Formula, Theory, Remark, Result
junction between In0.1875Ga0.8125N and In0.25Al0.1875Ga0.5625N on GaN(0001), ML-HSE06 + spin-orbit coupling, this method failed a lab check, band offset VBM(In0.1875Ga0.8125N) − VBM(In0.25Al0.1875Ga0.5625N) 0.09 eV
junction between In0.9375Ga0.0625As and MgS0.125Se0.625Te0.25 on ZnTe(001), ML-HSE06 + spin-orbit coupling, this method failed a lab check, band offset VBM(In0.9375Ga0.0625As) − VBM(MgS0.125Se0.625Te0.25) 1.17 eV
junction between InAs and In0.125Al0.6875Ga0.1875As0.625Sb0.375 on InP(001), ML-HSE06 + spin-orbit coupling, this method failed a lab check, band offset VBM(InAs) − VBM(In0.125Al0.6875Ga0.1875As0.625Sb0.375) 0.09 eV
junction between Si0.625Ge0.3125Sn0.0625 and Si0.96875Ge0.03125 on Si0.0625Ge0.9375(001), ML-HSE06 + spin-orbit coupling, this method failed a lab check, band offset VBM(Si0.625Ge0.3125Sn0.0625) − VBM(Si0.96875Ge0.03125) 0.17 eV
GaP/Cd0.8125Mg0.1875S0.5625Se0.4375 on GaP(001), ML-HSE06 + spin-orbit coupling, this method failed a lab check, band offset VBM(GaP) − VBM(Cd0.8125Mg0.1875S0.5625Se0.4375) 0.49 eV
Al0.0625Ga0.9375As0.4375P0.5625/GaAs0.1875P0.8125 on GaAs(001), ML-HSE06 + spin-orbit coupling, this method failed a lab check, band offset VBM(Al0.0625Ga0.9375As0.4375P0.5625) − VBM(GaAs0.1875P0.8125) 0.02 eV
junction between In0.75Ga0.25As0.9375Sb0.0625 and Ga0.9375Al0.0625As0.4375Sb0.5625 on GaSb(001), ML-HSE06 + spin-orbit coupling, this method failed a lab check, band offset VBM(In0.75Ga0.25As0.9375Sb0.0625) − VBM(Ga0.9375Al0.0625As0.4375Sb0.5625) -0.31 eV
junction between InP and InSb on GaSb(001), ML-HSE06 + spin-orbit coupling, this method failed a lab check, band offset VBM(InP) − VBM(InSb) -1.12 eV
junction between Al0.9375Ga0.0625Sb and Ga0.9375Al0.0625As on InP(001), ML-HSE06 + spin-orbit coupling, this method failed a lab check, band offset VBM(Al0.9375Ga0.0625Sb) − VBM(Ga0.9375Al0.0625As) 0.32 eV
junction between GaAs0.625Sb0.375 and In0.25Ga0.75As0.375P0.625 on GaAs(110), ML-HSE06 + spin-orbit coupling, this method failed a lab check, band offset VBM(GaAs0.625Sb0.375) − VBM(In0.25Ga0.75As0.375P0.625) 0.81 eV
junction between GaAs and In0.25Ga0.75As0.3125P0.6875 on GaP(001), ML-HSE06 + spin-orbit coupling, this method failed a lab check, band offset VBM(GaAs) − VBM(In0.25Ga0.75As0.3125P0.6875) 0.33 eV
junction between Al0.5625Ga0.4375As0.1875P0.8125 and GaSb on In0.375Ga0.625Sb(110), ML-HSE06 + spin-orbit coupling, this method failed a lab check, band offset VBM(Al0.5625Ga0.4375As0.1875P0.8125) − VBM(GaSb) -0.65 eV
junction between In0.5Al0.0625Ga0.4375P and Si0.53125Ge0.46875 on GaAs0.6875P0.3125(110), ML-HSE06 + spin-orbit coupling, this method failed a lab check, band offset VBM(In0.5Al0.0625Ga0.4375P) − VBM(Si0.53125Ge0.46875) -0.57 eV
junction between GaAs0.3125Sb0.6875 and Cd0.6875Mg0.3125S0.75Te0.25 on InP(001), ML-HSE06 + spin-orbit coupling, this method failed a lab check, band offset VBM(GaAs0.3125Sb0.6875) − VBM(Cd0.6875Mg0.3125S0.75Te0.25) 1.42 eV
junction between In0.3125Ga0.6875As0.4375P0.5625 and Al0.9375Ga0.0625As on GaAs(001), ML-HSE06 + spin-orbit coupling, this method failed a lab check, band offset VBM(In0.3125Ga0.6875As0.4375P0.5625) − VBM(Al0.9375Ga0.0625As) 0.32 eV
junction between Al0.1875Ga0.8125As and GaP0.5Sb0.5 on Al0.1875Ga0.8125As(001), ML-HSE06 + spin-orbit coupling, this method failed a lab check, band offset VBM(Al0.1875Ga0.8125As) − VBM(GaP0.5Sb0.5) -0.52 eV